## TaPd3 on O-terminated diamond(111)
ML-r2SCAN with HSE06 band edges results
remark: this method failed a lab check
barrier height ΦBn: 3.37 eV